# Neural-network predictions for possibly hypothetical materials (not calculations)

ML-r2SCAN+rVV10 gives C<sub>12</sub>H<sub>6</sub>CdF<sub>2</sub>N<sub>2</sub>O<sub>4</sub> [C2/c, No. 15] a valence-band separation E<sub>v1</sub> − E<sub>v2</sub> of 0.001 eV.
ML-r²SCAN predicts that Rb3CaCd2F9 [P-3m1] has a valence-band separation E<sub>v1</sub> − E<sub>v2</sub> of 0.002 eV.